Surrogate-model predictions

Calculations on Sr<sub>3</sub>GeO (010) covered by Nb<sub>4</sub>N<sub>5</sub> (001) with surrogate r2SCAN+rVV10 (remark: this method failed a lab check: work of separation) yield an interface separation energy of 1.8 J/m2.